Estimates for ideal, clean interfaces

Calculations on P42/mnm CoGa3(111) on R-3m KYS2(10-14) with surrogate r2SCAN+rVV10 (remark: this method failed a lab check: work of separation) yield a work per unit area to separate the interface into two free surfaces of 0.75 J m-2.
With surrogate r2SCAN+rVV10, we obtain for Fd-3m PrPt2(110) on Pnma NaMgF3(001) (remark: this method failed a lab check: work of separation) a work per unit area to separate the interface into two free surfaces of 1.1 J m-2.
Calculations on a film of Ra (100) [Im-3m] on Ti3SiC2 (0001) [P6_3/mmc] with surrogate r2SCAN+rVV10 yield a work per unit area to separate the interface into two free surfaces of 1.85 J m-2.
With surrogate r2SCAN+rVV10, we obtain for P-3m1 PtTe2(0001) on Pnnm Zr2Se(010) a work per unit area to separate the interface into two free surfaces of 1.75 J m-2.
With surrogate r2SCAN+rVV10, we obtain for a film of SrF2 (110) [Fm-3m] on BaZnF4 (010) [Cmc2_1] a work per unit area to separate the interface into two free surfaces of 1.13 J m-2.
Calculations on a film of SnO2 (110) [P4_2/mnm] on HfSe3 (001) [P2_1/m] with surrogate r2SCAN+rVV10 yield a work per unit area to separate the interface into two free surfaces of 0.34 J m-2.
With surrogate r2SCAN+rVV10, we obtain for Fm-3m HoAs(100) on Fd-3m Bi2Ir2O7(110) a work per unit area to separate the interface into two free surfaces of 2.31 J m-2.
Calculations on P4/nmm SnO(001) on C2/c SrAl4O7(110) with surrogate r2SCAN+rVV10 yield a work per unit area to separate the interface into two free surfaces of 0.56 J m-2.